Surrogate-model predictions

monoclinic HfO2 (space group P21/c), Cu on Hf's site next to In on Hf's site
functional: estimated HSE06 hybrid DFT
complex binding energy (positive if bound) for Cu(Hf)× + In(Hf)′ → (Cu(Hf)–In(Hf))′: 0.64 eV